In place of calculations or measurements, all entries below give a machine-learned model's estimate of what the named method would yield. Some random noise has been added.

For the complex binding energy (sum of the two neutral formation energies minus that of the neutral pair) of interstitial Co and Hf at an interstitial site on neighbouring sites in Ge (Fd-3m), estimated HSE06 yields 1.9 eV.
The entry for a complex of a substitutional Ca atom and H occupying one Ge site at nearest-neighbour separation in germanium (remark: all defects neutral) records the estimated HSE06 pairwise binding energy as 2.4 eV.
The value we adopt for the estimated r2SCAN bulk-to-interface segregation energy of the Mg_Si substitutional defect placed at the Ta3Au-on-Si(110) interface (remark: an idealized interface) is about -2.87 eV.
The estimated r2SCAN value of the work of separation after relaxation for Au(111) on CoSi(110) (FeSi structure) with 2.5e14 atoms/cm² of Ti between them (remark: not checked against measurements) is about 2.2 J/m².
Evaluating the relaxed work of separation for the Au(111)-on-pseudobrookite-type Ta3N5(011) interface carrying B impurities at 4.5e14 cm⁻² (remark: not checked against measurements) with estimated r2SCAN gives 0.9 J/m².
Turning to the Ag(001)-on-Si-ended V3Si(111) (A15 structure) interface carrying Cr at 9.7 atoms per nm² (remark: this method has passed no lab check, and failed one on pairs that react), the estimated r2SCAN+rVV10 relaxed separation work (lower of the values for leaving the impurity on the film or on the substrate) amounts to 2.6 J/m².
In this work, the pairing energy (isolated neutral defects minus neutral pair, positive if bound) for Bi occupying one Ge site and an extra Cr atom between lattice sites on neighbouring sites in SiGe, ordered as zinc blende (the real alloy is random) at the estimated HSE06 level is -0.15 eV.
If you need the impurity-modified work of separation for Ni(001) on Ta-ended ε-TaN-type TaN(0001) with 2.1e14 S atoms per square centimetre trapped beneath the film (remark: not checked against measurements), estimated r2SCAN gives 4.6 J/m2.
Entry for a complex of one H atom in place of a host O atom and Ru at a site normally held by Hf at nearest-neighbour separation in HfO2 (Pca21): estimated HSE06 complex binding energy (sum of the two neutral formation energies minus that of the neutral pair) = 1.0 eV.
In this work, the interfacial work of separation for Ta(110) deposited over B at a coverage of 1/4 ML on MoN(10-10) (δ-MoN structure) (remark: not checked against measurements) at the estimated r2SCAN level is 3.85 J/m2.
For reference, the estimated r2SCAN interfacial work of separation (both surfaces relaxed, impurity retained by the one that binds it more strongly) for the Pt(001)/TeO2(101) (paratellurite structure) interface with 6.2 atoms of Al per square nanometre (remark: not checked against measurements) is about 2.48 J/m2.
In the case of an interstitial vanadium atom and substitutional Ga on the Si site in adjacent positions in the SiGe, ordered as zinc blende (the real alloy is random) lattice, the neutral binding energy (referenced to the two isolated neutral defects, positive if pairing is favoured) from estimated HSE06 is about 1.3 eV.
We consider the Ti-on-In substitution as a nearest neighbour of a single Ni interstitial in In2O3, for which the estimated HSE06 binding energy (energy released when two neutral defects form a neutral pair) is about 0.6 eV.
With the estimated HSE06 functional, the binding energy (drop in energy from two distant neutral defects to one neutral pair) for Mo substituting for Hf next to a single N atom replacing O in hafnon, HfSiO4 works out to 2.2 eV.
The entry for Al on the Si sublattice at the buried interface of Pt-covered Si(001) (remark: an idealized interface) records the estimated r2SCAN dopant segregation energy as -1.5 eV.
Method: estimated HSE06; property: defect binding energy (pair and separate parts all uncharged, positive means bound); structure: the nearest-neighbour configuration of Li substituting for Be and a single O vacancy in BeO; value: 5.7 eV.
The estimated HSE06 pair dissociation energy (energy needed to split the neutral pair into isolated neutral defects) for one Ta atom in place of a host Si atom and F on the Si sublattice in adjacent positions in the SiGe (F-43m) lattice is 2.4 eV.
We consider the 1NN complex of the H_Se substitutional defect with Ni substituting for W in monolayer WSe2, for which the estimated HSE06 pair stabilization energy (energy saved by combining two neutral defects into a neutral complex) is 1.8 eV.
